Machine-learning estimates, not calculations

| crystal | case | functional | association energy (P_Si⁻¹ + Naᵢ⁺¹ ⇌ (P_Si–Naᵢ)⁰, energy released on pairing) [eV] |
|---|---|---|---|
| alpha-quartz SiO₂ | P_Si-Naᵢ complex | ML-estimated HSE06 | 1.98 |